Output of a DFT surrogate for real and hypothetical materials.

With ML-HSE06 + spin-orbit coupling, we obtain for the interface of Mg0.25Cd0.75Te with Hg0.625Cd0.375S0.0625Te0.9375 (substrate: CdTe(001)) (remark: this method failed a lab check) a valence band offset of Cd0.75Mg0.25Te with respect to Hg0.625Cd0.375S0.0625Te0.9375 of -0.44 eV.

With ML-HSE06 + spin-orbit coupling, we obtain for the interface of Zn0.4375Hg0.5625S with Al0.625In0.375P (substrate: GaAs(001)) (remark: this method failed a lab check) a valence band offset of Hg0.5625Zn0.4375S with respect to In0.375Al0.625P of -0.23 eV.

With ML-HSE06 + spin-orbit coupling, we obtain for the interface of Cd0.375Hg0.625Se with InAs (substrate: ZnTe(001)) (remark: this method failed a lab check) a valence band offset of Hg0.625Cd0.375Se with respect to InAs of -0.29 eV.

With ML-HSE06 + spin-orbit coupling, we obtain for the interface of Al0.5In0.5As with Al0.25In0.75As (substrate: In0.375Ga0.625As(001)) (remark: this method failed a lab check) a valence band offset of In0.5Al0.5As with respect to In0.75Al0.25As of -0.23 eV.